{"compound": "ZnSc₂S₄", "space_group": "Fd-3m", "method": "ML-r2SCAN+rVV10", "hole mass [m_e]": 0.82}
{"compound": "C₁₄H₈Br₂", "space_group": "P2₁", "method": "ML-r2SCAN+rVV10", "hole mass [m_e]": 4.9}